{"formula": "C14H11NO3Se", "sg": "No. 2", "xc": "ML-HSE06", "predicted band gap [eV]": 3.25}
{"formula": "LiPb24Sb6I29", "sg": "P1", "xc": "ML-HSEsol", "predicted band gap [eV]": 1.10}
{"formula": "Sr2MgSn3", "sg": "Cm", "xc": "ML-HSE06", "predicted band gap [eV]": 0.00}
{"formula": "PrNaO2", "sg": "No. 14", "xc": "ML-GW (G0W0@r2SCAN)", "remark": "4f levels left out", "predicted band gap [eV]": 5.46}
{"formula": "Al9Si5", "sg": "R-3", "xc": "ML-HSE06", "predicted band gap [eV]": 0.00}
{"formula": "BiDyO3", "sg": "No. 11", "xc": "ML-DD-r2SCANH", "remark": "4f levels left out", "predicted band gap [eV]": 3.65}
{"formula": "In3Cd3La6Se11", "sg": "No. 187", "xc": "ML-HSE06", "predicted band gap [eV]": 0.00}
{"formula": "Ba9V3Ir8O36", "sg": "R3", "xc": "ML-HSE06", "predicted band gap [eV]": 0.61}
{"formula": "C12H14NiF3O2", "sg": "No. 2", "xc": "ML-HSE06", "predicted band gap [eV]": 3.68}
{"formula": "GaNaCs2F6", "sg": "No. 225", "xc": "ML-evGW0", "predicted band gap [eV]": 11.25}
{"formula": "Ag6MnF12", "sg": "R-3", "xc": "ML-HSE06", "predicted band gap [eV]": 0.00}
{"formula": "NaGa3N6", "sg": "No. 31", "xc": "ML-HSE06", "predicted band gap [eV]": 3.15}